Estimated by a model fitted to DFT

Crystal & Functional & Remark & Result \\
\hline
Pmmn Cu3Al(001) on I4/mcm TlInSe2(110) & ML-predicted r2SCAN+rVV10 & this method failed a lab check: work of separation & ideal work of separation (W_sep) 1.27 J m-2 \\
β-NaN3(01-12)/TiO2(101) (I41/amd) junction & ML-predicted r2SCAN+rVV10 & - & ideal work of separation (W_sep) 0.63 J m-2 \\
Im-3m W(110) on Fd-3m LaRu2(100) & ML-predicted r2SCAN+rVV10 & - & ideal work of separation (W_sep) 4.66 J m-2 \\
cubic AcH2(111)/monoclinic Nb2Se3(10-1) junction & ML-predicted r2SCAN+rVV10 & - & ideal work of separation (W_sep) 1.34 J m-2 \\
hexagonal NiSb(10-10)/tetragonal BiOCl(001) junction & ML-predicted r2SCAN+rVV10 & this method failed a lab check: work of separation & ideal work of separation (W_sep) 0.21 J m-2 \\
pyrochlore Ca2Ta2O7(110)/orthorhombic SrSnO3(001) junction & ML-predicted r2SCAN+rVV10 & - & ideal work of separation (W_sep) 1.15 J m-2 \\
Ba(110)/BaO-terminated BaZrO3(001) stack & ML-predicted r2SCAN+rVV10 & this method failed a lab check: a work of adhesion's change between two substrates & separation work 0.66 J m-2 \\
I4/mmm Ba2SnO4(001) on Pnma CuSbS2(001) & ML-predicted r2SCAN+rVV10 & - & ideal work of separation (W_sep) 0.5 J m-2 \\
stannite Cu2CdGeTe4(001)/cubic HfPdSn(100) junction & ML-predicted r2SCAN+rVV10 & - & ideal work of separation (W_sep) 1.87 J m-2 \\
tetragonal V5Si3(100)/cubic NbO(100) junction & ML-predicted r2SCAN+rVV10 & - & ideal work of separation (W_sep) 4.14 J m-2 \\
Ir(111)/PdSi(111) stack & ML-predicted r2SCAN+rVV10 & this method has passed no lab check, and failed one on pairs that react & separation work 3.67 J m-2 \\
L12 VIr3(111)/fcc Pt(100) junction & ML-predicted r2SCAN+rVV10 & - & ideal work of separation (W_sep) 4.87 J m-2 \\
tetragonal TaP(103)/orthorhombic Sr2SnS4(010) junction & ML-predicted r2SCAN+rVV10 & this method failed a lab check: work of separation & ideal work of separation (W_sep) 0.65 J m-2 \\
tetragonal Co2B(110)/tetragonal Zr3GeO8(001) junction & ML-predicted r2SCAN+rVV10 & this method failed a lab check: work of separation & ideal work of separation (W_sep) 2.22 J m-2 \\
cubic PbTiO3(110)/trigonal MgAl2C2(10-11) junction & ML-predicted r2SCAN+rVV10 & - & ideal work of separation (W_sep) 1.8 J m-2 \\
cubic ZrN(100)/tetragonal YB4(001) junction & ML-predicted r2SCAN+rVV10 & - & ideal work of separation (W_sep) 3.03 J m-2 \\